{"formula": "HfMgTa3B4", "sg": "P-3m1", "xc": "ML-r²SCAN", "resistivity ρ at 300 K [μΩ·cm]": 21}
{"formula": "HgNi2Se3", "sg": "P-3m1", "xc": "ML-GGA-PBEsol", "resistivity ρ at 300 K [μΩ·cm]": 53}
{"formula": "Mg₃Ni₂La", "sg": "Cmcm", "xc": "ML-r²SCAN", "resistivity ρ at 300 K [μΩ·cm]": 37}
{"formula": "Tl2Te", "sg": "P-3m1", "xc": "ML-r²SCAN", "resistivity ρ at 300 K [μΩ·cm]": 69}
{"formula": "GeWHfN", "sg": "Pmm2", "xc": "ML-r²SCAN", "resistivity ρ at 300 K [μΩ·cm]": 32}
{"formula": "Ge₄P₃", "sg": "R-3m", "xc": "ML-PBEsol + spin-orbit coupling", "resistivity ρ at 300 K [μΩ·cm]": 17}
{"formula": "Ni₇Mn", "sg": "Im-3m", "xc": "ML-GGA-PBEsol", "resistivity ρ at 300 K [μΩ·cm]": 2.9}
{"formula": "Sn₂AuS", "sg": "R-3m", "xc": "ML-PBEsol + spin-orbit coupling", "resistivity ρ at 300 K [μΩ·cm]": 22}
{"formula": "NiLaB₂", "sg": "Cmcm", "xc": "ML-r²SCAN", "resistivity ρ at 300 K [μΩ·cm]": 45}
{"formula": "Zn₂YSr", "sg": "P4/mmm", "xc": "ML-PBEsol + spin-orbit coupling", "resistivity ρ at 300 K [μΩ·cm]": 31}
{"formula": "Y₅Te₃", "sg": "P4/nmm", "xc": "ML-GGA-PBEsol", "resistivity ρ at 300 K [μΩ·cm]": 65}
{"formula": "CoFe₆", "sg": "R-3", "xc": "ML-r²SCAN", "resistivity ρ at 300 K [μΩ·cm]": 8}